SnFrBr3 (space group R-3) by ML-GW (G0W0 from r²SCAN) => predicted band gap Eg 4.0 eV
Cd3Pd12Mg (space group Im-3m) by ML-r²SCAN => ΔEf -0.3 eV atom⁻¹
amorphous Si89Al11 oxynitride with 67% N by ML-r²SCAN+rVV10 (remark: a learned potential made the glass) => E_form -1.6 eV atom⁻¹
IrCrFeO6 (space group P-3m1) by ML-r²SCAN+U (remark: without LO-TO splitting) => top zone-centre optical mode 697 1/cm
amorphous 24.2In2O3-43.5SiO2-32.3ZnO (mol%) by ML-r²SCAN+rVV10 (remark: a learned potential made the glass) => dens. 4.9 g cm⁻³
A15 tungsten, dilute-limit Pt incorporation by ML-r²SCAN => enthalpy of solution from the pure element -0.1 eV
interface of ZnS1−xTex (x = 0.0625) with AlAs1−xPx (x = 0.75), strained to GaAs (001) by ML-HSE06 with spin–orbit coupling (remark: this method failed a lab check) => CBO (AlAs0.25P0.75 − ZnS0.9375Te0.0625) -0.2 eV
Y5TeS5 (space group C2/m) by ML-r²SCAN => ΔEf -2.2 eV atom⁻¹
interface between HfNi2Si2 and GaAs(100) by ML-r²SCAN with HSE06 band edges (remark: this method failed a lab check) => n-SBH 0.7 eV
AuMnLa4 (space group P6/mmm) by ML-r²SCAN => predicted band gap Eg 0.0 eV
Rh(001)/AlN(10−10) (wurtzite structure) interface by ML-r²SCAN+rVV10 with HSE06 band edges => n-SBH 3.4 eV
NbZrN3 (space group C2/c) by ML-r²SCAN => static εr 43
interface of AlxGa1−xN (x = 0.1875) with Mg0.3125Cd0.125Zn0.5625O, strained to GaN (0001) by ML-HSE06 with spin–orbit coupling (remark: this method failed a lab check) => VBO (Al0.1875Ga0.8125N − Mg0.3125Cd0.125Zn0.5625O) 0.0 eV
In0.4375Al0.3125Ga0.25As/In0.75Al0.25As on Zn0.25Cd0.75Se(001) by ML-HSE06 with spin–orbit coupling (remark: this method failed a lab check) => CBO (In0.75Al0.25As − In0.4375Al0.3125Ga0.25As) -0.1 eV
amorphous HfSiO4–La3Ir interface by ML-r²SCAN (remark: a learned potential made the glass; this method failed a lab check) => effective work function 3.7 eV
ScBi3Se6 (space group R-3) by ML-r²SCAN => static εr 38
a-Ge47Sb13S36Se4 by an ML model of a learned potential => dens. 4.2 g cm⁻³
(10-17)-oriented sodium yttrium sulfide surface (space group R-3m) by ML-r²SCAN+rVV10 => surface energy σ 0.7 J/m²
Zr4Sc7N12 (space group P-1) by ML-GGA-PBEsol => predicted band gap Eg 0.0 eV
PuH2CV2O6 (space group C2/m) by ML-r²SCAN+U => predicted band gap Eg 0.5 eV
Ni2MgPr2 (space group Immm), V_Pr⁰ defect, praseodymium chemical potential at its upper limit by ML-r²SCAN => formation energy 2.3 eV
Zr3Zn on amorphous ZrO2 by ML-r²SCAN (remark: a learned potential made the glass) => rigid work of separation 3.8 J/m²
interface of InxGa1−xSb (x = 0.4375) with InxAl1−xAs (x = 0.8125), strained to InP (110) by ML-HSE06 with spin–orbit coupling (remark: this method failed a lab check) => CBO (In0.8125Al0.1875As − In0.4375Ga0.5625Sb) -0.3 eV
ScAl3(100) [Pm-3m] deposited on CdSnP2(110) [I-42d], fit 3 by ML-r²SCAN+rVV10 (remark: this method failed a lab check) => work of separation 1.6 J/m²
(110)-oriented Ir8Cu surface (space group I4/mmm) by ML-r²SCAN => surface energy σ 2.5 J/m²
In0.125Ga0.875P/AlAs0.3125P0.6875 on GaP(001) by ML-HSE06 with spin–orbit coupling (remark: this method failed a lab check) => CBO (AlAs0.3125P0.6875 − In0.125Ga0.875P) -0.6 eV
Hf2Si3Te (space group P4/mmm) by ML-r²SCAN => rigidity modulus 44 GPa
HfS2(0001) [P-3m1] with a ZrSiS(001) [P4/nmm] overlayer by ML-r²SCAN+rVV10 with HSE06 band edges (remark: this method failed a lab check) => n-SBH 0.3 eV
P-6m2 MoP(10-11) on P21/c La2SiO5(10-1) by ML-r²SCAN+rVV10 (remark: this method failed a lab check) => work of separation 1.2 J/m²
RbScSe2 (space group R-3m), Zr on Sc's site by ML-HSE (remark: further charges may be stable) => trap level Et − Ev (+/0) 1.9 eV
amorphous Pr0.5Ti0.5O1.07N0.46/SiGe3 by ML-r²SCAN with hybrid band edges (remark: a learned potential made the glass; this method failed a lab check; 4f levels left out) => conduction-edge offset (Pr0.5Ti0.5O1.07N0.46 minus SiGe3) 1.4 eV
BiErS3 (space group Pnma), F_i defect by an ML model of the study of a defect (r²SCAN+rVV10, against HSE06's band edges) (remark: further charges may be stable) => formation energy of the defect with the Fermi level at mid-gap, under growth conditions that favour it 1.1 eV